Machine-learning estimates for real and hypothetical materials (not first-principles results)

ML-DFT (r2SCAN) run on TiPdSb in Pnma, neutral Sb vacancy, Sb-rich finished: net magnetic moment change Δμ = 0.48 μB
ML-DFT (r2SCAN) run on orthorhombic MnPd6Cu in No. 31 finished: volumetric mass density = 10.8 g/cm3
ML-DFT (r2SCAN) run on tetragonal Fe11Cu2Ni6SnAs2 in No. 111 finished: total DOS at the Fermi energy = 0.558 per eV per atom
ML-DFT (r2SCAN) run on monoclinic Ca3Ge2O7 in No. 14 finished: mean LO phonon frequency ωLO = 56.3 meV